* Th3Si2 (#127): ML-r2SCAN plasma frequency 3.20 eV
* Hf2Zn2Ag (P4/mbm): ML-r2SCAN plasma frequency 3.18 eV
* Dy6RuCd5 (#65): ML-r2SCAN plasma frequency 3.14 eV
* PtAuBi4 (#14): ML-r2SCAN+rVV10 plasma frequency 4.18 eV